Machine-learning estimates, not calculations

With ML-r²SCAN+rVV10, we obtain for a film of orthorhombic V3B4(110) on fcc Ag(111) an ideal work of separation (W_sep) of 2.4 J m⁻².
Calculations on a film of rhombohedral MoS2(0001) on cubic Rb2S(111) with ML-r²SCAN+rVV10 yield an ideal work of separation (W_sep) of 0.3 J m⁻².
Calculations on Fm-3m YN(100) on Pnma Sr3GeO(100) with ML-r²SCAN+rVV10 yield an ideal work of separation (W_sep) of 0.6 J m⁻².
With ML-r²SCAN+rVV10, we obtain for a film of cubic HoTe(100) on tetragonal FePt(100) an ideal work of separation (W_sep) of 2.5 J m⁻².